Estimates, from a fitted model

# ML-estimated band gap [electron volts]; ML-estimated Debye temperature [kelvin]
Y2Mn2Se2S3 = 1.70 247
Na3Tb2YbSe2S4 = 2.42 257
AsIrS4 (C2/m) = 1.44 255
Rb2P2PdSe6 = 1.68 146
Pb0.962Ta0.038O2 = 1.73 303
Mg3Sb2SnSe8 = 1.24 222
Si0.6Ge0.4P2 (Pa-3) = 1.55 508
In1.2Ga1.8SbP2 (F-43m) = 1.29 308